Estimates for ideal, clean interfaces

Formula  Theory  Remark  Work of separation [J/m²]
VH₂ (110)/Ho (0001) interface  ML-estimated r2SCAN+rVV10  -  2.84
Cmcm ZrSi(001) on Fm-3m Pt(100)  ML-estimated r2SCAN+rVV10  -  5.15
Ba₂ZnO₃ (010)/rhombohedral GeTe (112̄0) interface  ML-estimated r2SCAN+rVV10  -  0.51
P-4m2 HgCdTe2(001) [zincblende (100)] on Fm-3m BaSe(100)  ML-estimated r2SCAN+rVV10  -  0.48
WC (101̄1)/HoMg (100) interface  ML-estimated r2SCAN+rVV10  -  3.43
Al₂SiO₅ (001)/Au (001) interface  ML-estimated r2SCAN+rVV10  this method failed a lab check: a work of adhesion's change between two substrates  0.68
CuAl₂ (110)/AgYTe₂ (101) interface  ML-estimated r2SCAN+rVV10  this method failed a lab check: work of separation  1.04
BaH₂ (001)/GeS (100) interface  ML-estimated r2SCAN+rVV10  -  0.51
ScSb (100)/TiB (101) interface  ML-estimated r2SCAN+rVV10  -  2.44
Cmcm TaB(010) on P-3m1 Ni2In3(10-10)  ML-estimated r2SCAN+rVV10  -  4.4
ZrTe₃ (001)/HfS₂ (0001) interface  ML-estimated r2SCAN+rVV10  this method failed a lab check: work of separation  0.26
TiRe (100)/AlF₃ (011̄2) interface  ML-estimated r2SCAN+rVV10  this method failed a lab check: work of separation  0.81